Machine-learning estimates, not calculations

SiC in P63mc, interstitially diffusing W in the +1 charge state, 4H by estimated r2SCAN => migration enthalpy 2.58 eV